Estimated by a model fitted to DFT

Q: What does estimated HSE06 give for the Ni interstitial directly beside the Pd_Ge substitutional defect in germanium?
A: The binding energy (positive if they attract) (Pd_Ge(-1) + Ni_i(0) → Pd_Ge–Ni_i(-1)) is 0.51 eV.

Task: estimate the ML-predicted HSE06 result for substitutional I on the N site and the Mn-on-Al substitution on neighbouring sites in wurtzite AlN.
Answer: binding energy evaluated at the valence band's top -1.08 eV

Q: What does ML-predicted HSE06 give for C on S's site next to Y on W's site in bulk 2H-WS2?
A: The binding energy with pair and constituents neutral is 0.92 eV.

Q: What does ML-estimated HSE06 give for Al on Hf's site next to In on Hf's site in polar orthorhombic HfO2 (Pca21)?
A: The energy released by the reaction Al_Hf(0) + In_Hf(0) → Al_Hf–In_Hf(0) is 1.24 eV.

Task: estimate the estimated HSE06 result for Mn on B's site next to Ti on B's site in h-BN (P63/mmc).
Answer: binding energy of the complex formed via Mn_B(+1) + Ti_B(+1) → Mn_B–Ti_B(+2) -0.15 eV

Q: What does ML-estimated HSE06 give for Sc in place of one Zr atom beside a Ge atom occupying a Zr site in Hf0.5Zr0.5O2 in hafnia's polar orthorhombic form, with Hf and Zr in alternate (001) planes?
A: The binding energy (positive if they attract) (Fermi level at mid-gap) is 0.11 eV.

Q: What does ML-estimated HSE06 give for an interstitial F atom and the Cl interstitial on neighbouring sites in diamond cubic Si (Fd-3m)?
A: The fixed-charge binding energy (q = +2) is 0.17 eV.

Q: What does surrogate HSE06 give for the Sn_La substitutional defect paired with interstitial La at nearest-neighbour distance in hexagonal La2O3 (P-3m1)?
A: The fixed-charge binding energy (q = +2) is 1.38 eV.

Task: estimate the ML-estimated HSE06 result for Mg on Mo's site next to a vacancy of Mo in bulk 2H-MoS2.
Answer: binding energy associated with Mg_Mo(0) + v_Mo(0) → Mg_Mo–v_Mo(0) 2.06 eV

Q: What does ML-HSE06 give for one Fe atom in place of a host W atom directly beside the Mo-on-W substitution in 2H-WSe2?
A: The binding energy (positive if they attract) (Fermi level at mid-gap) is -0.1 eV.

Task: estimate the ML-estimated HSE06 result for the F_C substitutional defect and substitutional Cl on the C site side by side in 4H-SiC (P63mc).
Answer: binding energy (positive if they attract) (Cl_C(+1) + F_C(+1) → Cl_C–F_C(+2)) 1.2 eV

Task: estimate the ML-estimated HSE06 result for Ca on Zn's site next to Li on Zn's site in zinc-blende ZnSe.
Answer: pair binding energy (Ca_Zn(0) + Li_Zn(-1) + h⁺ → Ca_Zn–Li_Zn(0)) 0.11 eV

Task: estimate the ML-predicted HSE06 result for a complex of Cl occupying one As site and Ta substituting for Al at nearest-neighbour separation in zinc-blende AlAs.
Answer: binding energy (positive if they attract) (Cl_As(+2) + Ta_Al(+1) → Cl_As–Ta_Al(+3)) -0.46 eV

Task: estimate the estimated HSE06 result for one S atom in place of a host Sb atom with a vacancy on the Sb sublattice as its nearest neighbour in zinc-blende GaSb.
Answer: neutral complex dissociation energy 1.13 eV

Q: What does ML-estimated HSE06 give for the Be_Sn-Sr_Sn pair in rutile SnO2?
A: The equilibrium binding energy at the valence band's top is 1.55 eV.

Q: What does surrogate HSE06 give for the S_Te-Fe_i pair in zinc-blende CdTe (F-43m)?
A: The pair binding energy (S_Te(0) + Fe_i(+1) → S_Te–Fe_i(+1)) is 0.15 eV.

Q: What does surrogate HSE06 give for a nearest-neighbor pair of a beryllium interstitial and a V_Zn vacancy in InGaZnO4 (P2/m) (an ordered alloy)?
A: The charge-conserving binding energy for v_Zn(-2) + Be_i(+2) → v_Zn–Be_i(0) is 3.43 eV.

Q: What does ML-predicted HSE06 give for the Ga interstitial and the H_i defect on neighbouring sites in wurtzite GaN?
A: The binding energy associated with Ga_i(+1) + H_i(-1) → Ga_i–H_i(0) is 1.77 eV.

Task: estimate the ML-HSE06 result for a Li atom occupying a Zn site beside substitutional Hf on the Zn sublattice in zinc-blende ZnS (F-43m).
Answer: binding energy, neutral complex from neutral partners 3.13 eV

Q: What does surrogate HSE06 give for the Ta-on-Sc substitution directly beside N substituting for O in cubic Sc2O3?
A: The binding energy evaluated at mid-gap is 1.31 eV.

Task: estimate the ML-estimated HSE06 result for the Lu_Si-P_Si complex in zircon (ZrSiO4).
Answer: pair binding energy for a Fermi level at mid-gap 0.46 eV

Task: estimate the ML-estimated HSE06 result for Fe occupying one Ti site adjacent to N substituting for O in rutile TiO2 (P42/mnm).
Answer: E_B (neutral) 0.8 eV

Task: estimate the ML-HSE06 result for the oxygen vacancy beside potassium in place of one silicon atom in α-quartz SiO2.
Answer: neutral complex dissociation energy 6.18 eV

Task: estimate the ML-estimated HSE06 result for Be occupying one C site adjacent to the I_C substitutional defect in C (Fd-3m).
Answer: fixed-charge binding energy for Be_C(-1) + I_C(+3) → Be_C–I_C(+2) 5.22 eV

Task: estimate the ML-HSE06 result for the first-neighbour pair formed by one F atom in place of a host As atom and C at an interstitial site in zinc-blende GaAs.
Answer: binding energy in the neutral charge state 2.04 eV

Task: estimate the ML-estimated HSE06 result for Li on Zr's site next to interstitial F in monoclinic ZrO2 (P21/c).
Answer: binding energy, neutral complex from neutral partners -0.63 eV

Task: estimate the estimated HSE06 result for the Fe_Al substitutional defect with one C atom in place of a host Al atom as its nearest neighbour in α-Al2O3.
Answer: complex binding energy with E_F at the conduction band's bottom 0.77 eV

Task: estimate the surrogate HSE06 result for Al on Si's site next to P on O's site in zircon-type HfSiO4.
Answer: pair binding energy (Al_Si(-1) + P_O(+1) → Al_Si–P_O(0)) 0.71 eV

Q: What does ML-estimated HSE06 give for interstitial lithium paired with an extra, interstitial oxygen atom in zinc-blende GaP (F-43m)?
A: The binding energy with the Fermi level at the conduction band's bottom is 0.32 eV.

Task: estimate the ML-predicted HSE06 result for Zn at a site normally held by Ga and the Se-on-O substitution on neighbouring sites in monoclinic Ga2O3.
Answer: complex binding energy for total charge +5 2.87 eV